These calculated values have been blurred a little, so none is exact

- AlN, Hf(Al)-Ge(Al): approximate HSE06 acceptor ionization energy (0/-) 4.61 eV
- beta-Si3N4 (P63/m), C on Si's site next to Hf on Si's site: approximate HSE06 double acceptor level (-/2-) above Ev 3.94 eV
- ordered Hf₀.₅Zr₀.₅O₂ (Pc, No. 7), Sr(Hf), an ordered alloy: approximate HSE06 (remark: the host may rearrange around Sr_Hf(+1)) donor level (+/0) above Ev 0.86 eV
- monoclinic HfO2 (P21/c), interstitial H next to interstitial N: approximate HSE06 (remark: H_i–N_i can rearrange into a lower defect) triple donor level (3+/2+) above Ev 1.42 eV
- m-ZrO₂, Ti(Zr)-Ge(Zr): approximate HSE06 triple acceptor level (2-/3-) above Ev 4.13 eV
- GaN, S(N)-As(N): approximate HSE06 double donor level (2+/+) above Ev -0.16 eV
- bixbyite In2O3 (Ia-3), Zn on In's site next to a vacancy of In: approximate HSE06 (remark: the host may rearrange around Zn_In–v_In(+2); the host may rearrange around Zn_In–v_In(+1)) double donor level (2+/+) above Ev 0.43 eV
- HfSiO₄ (I4₁/amd, No. 141), V(Si)-V(O): approximate HSE06 (remark: v_O–v_Si(+2) can rearrange into a lower defect; the host may rearrange around v_O–v_Si(+2); the host may rearrange around v_O–v_Si(+1); v_O–v_Si can rearrange into a lower defect) double donor level (2+/+) above Ev 1.11 eV
- α-Al2O3 (R-3c), C on O's site next to interstitial Cu: approximate HSE06 (remark: the host may rearrange around C_O–Cu_i(+3); a level of C_O–Cu_i may be missing) transition level (3+/+) above Ev 1.94 eV
- 4H-SiC (P63mc), Sc on Si's site next to interstitial O: approximate HSE06 (remark: at or just beyond a band edge in HSE06) double donor level (2+/+) above Ev -0.09 eV
- zircon-type ZrSiO₄, Y(Zr)-N(O): approximate HSE06 (remark: the host may rearrange around N_O–Y_Zr(+1)) donor level (+/0) above Ev 1.43 eV
- rutile SnO₂ (P4₂/mnm, No. 136), V(O)-Zn(Sn): approximate HSE06 donor level (+/0) above Ev 0.6 eV
- hexagonal BN, V(N)-C(N): approximate HSE06 (remark: C_N–v_N(-1) has rearranged away from the named sites; at or just beyond a band edge in HSE06) double acceptor level (-/2-) above Ev 6.11 eV
- rhombohedral AlLaO₃ (R3̄c, No. 167), Sr(La)-Hf(Al): approximate HSE06 double donor level (2+/+) above Ev 0.15 eV
- diamond cubic Si (Fd-3m), Zn on Si's site next to interstitial Co: approximate HSE06 donor level (+/0) above Ev 0.34 eV